# Machine-learning estimates for possibly hypothetical materials

According to ML-r²SCAN, Ba4Al6O12(SO4) (I-4) has an electron effective mass of 0.49 electron masses. At the ML-r²SCAN+rVV10 level, C3H5KN2O5 (Pnnm) shows an electron effective mass of 5.9 electron masses.